Estimated by a model fitted to DFT

[ML-predicted HSE06] monoclinic ZrO2 (P21/c), P_Zr-Sr_Zr pair (remark: shallow levels aren't counted): transition level above valence band (+1/-1) = 1.36 eV